Calculated results with some random noise added

approximate HSE06 predicts that the C_Al-Ti_Al pair in α-Al2O3 [R-3c] (remark: C_Al–Ti_Al(-1) has rearranged away from the named sites; C_Al–Ti_Al(-3) has rearranged away from the named sites) has a transition level for -1/-3 relative to the VBM of 6.26 eV.
approximate HSE06 gives Mg on Si's site next to P on Si's site in beta-Si3N4 [P63/m] a transition level for 0/-1 relative to the VBM of 0.9 eV.